crystal; symmetry; functional; below-gap reflectance
Rb3Ti2Br9; Cmc21; ML-r²SCAN+rVV10 and PBEsol+U; 0.10